Properties predicted by machine learning for materials that may not exist

## ZnBeSi₂P₄ [I4̄], Li_Zn, growth conditions giving the lowest defect formation energy
ML-r²SCAN with HSE06 band edges results
remark: further charges may be stable
ΔHf (EF = E_VBM + Eg/2): 0.6 eV

## Ca3Ga2P4 [C2/c], Mg on Ga's site, in the growth that favours it most
ML-r²SCAN with HSE06 band edges results
remark: further charges may be stable
ΔHf (EF = E_VBM + Eg/2): 0.0 eV